Estimates, from a fitted model

ML-estimated volume per atom [Å³]
NaLi6PaO6 = 10.6
AgNaNpS3 = 22
Cd3O6U = 13.9
BaNpV0.01P0.99H2O7 (P21/c) = 12.9
Dy2O4STh = 15.7
B11Li2O25U2 = 11.2
GaPuRh = 18.8
AlAu2U = 19.4
SrVNpH2O7 = 12.5
Mo2Se6Th = 22
AuRbSe3U (Cmcm) = 28
UH6C2S2NO = 12.5
CoIn5U = 22
Cs2O14RbTe4U2 = 19.7
MoSi2U = 17.1
C4H8NO4U = 10.0
S9Ta2Th2 = 22
O6RbUV = 17.1
Li4O21Te6Th2 = 12.9
C4Li4O10Th = 10.9
Ni3U5 = 18.5
Cs2UH8C8Se14O2 = 22
I4Pa = 40
Ba2Th2ZnCu2S2 = 26